Within ML-r2SCAN meta-GGA, Mg3Rh2Zn4 (C2/m) is found to have a heat of formation of -0.33 eV/atom.
Within ML-r2SCAN+U, the (101) surface of Mg2Cr3Fe4O13 (Pnma) is found to have a surface energy σ of 1.47 J/m2.
Within ML-r2SCAN meta-GGA, a film of crystalline Zr3Nb on amorphous ZrO2, interfacial oxygen 4.5 nm⁻² (remark: a learned potential made the glass; this method failed a lab check) is found to have a WF_eff of 3.56 eV.
Within ML-r2SCAN with HSE06 band edges, Sb_Si in monoclinic Cu2S3SiTeZn (Cm) (in the growth that favours it most) (remark: further charges may be stable) is found to have a formation energy for E_F in the middle of the band gap of 1.55 eV.